Values estimated by a neural network for known or invented materials (not simulated directly)

We ran ML-r2SCAN on K2NaAlH6 in R-3m and found that its hole effective mass m_h* is 1.32 mₑ.

We ran ML-r2SCAN on KMg4Pt2 in Ima2 and found that its E_form is -0.46 eV atom⁻¹.

We ran ML-r2SCAN on a-Ta0.55Si0.45OxNy (N/(N+O) = 0.09) (remark: a learned potential made the glass) and found that its estimated E_g including tail states is 3.13 eV.

We ran ML-r2SCAN, quasi-harmonic to first order on Nb4GeC3 in P-4m2 and found that its r2SCAN-calculated average linear thermal expansivity at T = 300 K is 6.2 ×10⁻⁶ K⁻¹.

We ran ML-r2SCAN+rVV10 on a-Al0.57Y0.27Si0.16O1.58 (remark: a learned potential made the glass) and found that its density ρ is 3.64 g/cm3.

When LaYO2I2 in P4mm is calculated with ML-r2SCAN+rVV10, the bulk modulus B is 35.5 GPa.

When TlCuCd2Se4 in Pmn2_1 is calculated with ML-r2SCAN+rVV10, the bulk modulus B is 56 GPa.

We ran ML-r2SCAN on amorphous Co51Ge5Hf21Nb23 alloy (remark: a learned potential made the glass) and found that its ΔE_form is -0.07 eV atom⁻¹.

When amorphous Ni89Zr11 alloy is calculated with ML-r2SCAN (remark: a learned potential made the glass; the modulus is about 15% above a fully relaxed glass's), the modulus of elasticity in tension is 126 GPa.

We ran ML-HSE06 + spin-orbit coupling on the Al0.1875Ga0.8125As/Zn0.875Cd0.125S0.1875Se0.8125 heterojunction, pseudomorphic on GaAs(001) (remark: this method failed a lab check) and found that its valence band offset (Al0.1875Ga0.8125As relative to Zn0.875Cd0.125S0.1875Se0.8125) is 0.88 eV.

We ran ML-r2SCAN on FePd9In2 in P4/mmm and found that its bulk modulus B is 168 GPa.

When NiTiTa2O8 in R32 is calculated with ML-HSE06, on the structure from r2SCAN+U, the high-frequency dielectric constant ε_∞ is 5.16.

We ran ML-r2SCAN on LiAu3Hf2O6 in C2/m and found that its modulus of rigidity is 37.5 GPa.

When Cs5Co9CuAs10 in P4/n is calculated with ML-r2SCAN, the modulus of rigidity is 23.2 GPa.

When Cu2PSe in P-6m2 is calculated with ML-r2SCAN, the modulus of rigidity is 27.5 GPa.

When the B-terminated aluminium diboride-type MgB2 (10−14)–CuZn (110) interface is calculated with ML-r2SCAN+rVV10 (remark: this method failed a lab check), the interfacial work of separation is 2.16 J/m2.

When a-Hf0.73Y0.17Nb0.1O1.965 is calculated with ML-r2SCAN+rVV10 (remark: a learned potential made the glass), the ΔE_form is -3.68 eV atom⁻¹.

We ran ML-r2SCAN+rVV10 with HSE06 band edges on the quartz-type AlAsO4 (10-12)/tetragonal PdSe (100) heterointerface and found that its valence band offset (AlAsO4 relative to PdSe) is -3.01 eV.

When BaCoF5 in C2/c is calculated with ML-HSE06, the high-frequency dielectric constant ε_∞ is 2.33.

We ran ML-PBEsol on LaMg2Ga4 in Immm and found that its intrinsic resistivity at 300 K is 27.2 μΩ-cm.

We ran ML-r2SCAN+rVV10 with HSE06 band edges on a native Bi interstitial in YBiSe3 in R-3m (growth conditions most conducive to defect formation) (remark: further charges may be stable) and found that its defect formation energy with E_F halfway between the VBM and CBM is 0.78 eV.

We ran ML-r2SCAN+rVV10 on CaHg3Cd3O6(OH)Cl in C2/m and found that its E_form is -1.24 eV atom⁻¹.

We ran ML-r2SCAN+rVV10 on a-Ge0.34Sn0.27Zn0.24Al0.15O1.685 (remark: a learned potential made the glass) and found that its modulus of elasticity in tension is 100 GPa.

We ran ML-r2SCAN on a neutral O vacancy in strontium dioxide in I4/m (under oxygen-rich conditions) and found that its formation energy is 0.57 eV.

When amorphous Zn62Sn16Al13In9 oxide is calculated with ML-r2SCAN (remark: a learned potential made the glass), the ε_s is 13.2.

We ran ML-HSE06 on CaZnTeS in C2/m and found that its estimated band-gap energy is 2.44 eV.

We ran ML-HSE06 on the (100) surface of Ba2SnS4 in Ama2 (from the bulk band edges) and found that its ionization potential is 5.35 eV.

When the (111) surface of Ti9MnCo2Si3P in Fm-3m is calculated with ML-r2SCAN, the work function is 3.75 eV.

When a neutral O vacancy in Fr3CsAs8O22 in C2/m (under oxygen-rich conditions) is calculated with ML-r2SCAN+rVV10, the formation energy is 1.89 eV.

When a-Al0.9B0.1O1.5 is calculated with ML-r2SCAN with HSE06's shift (remark: a learned potential made the glass; this method failed a lab check), the estimated Tauc-plot optical bandgap is 5.72 eV.

We ran ML-r2SCAN on PdTiO4 in P2_1/c and found that its static relative permittivity is 55.3.

When RuGa/4H-SiC (0001) is calculated with ML-r2SCAN, the areal energy density of the interface is 1.53 J/m2.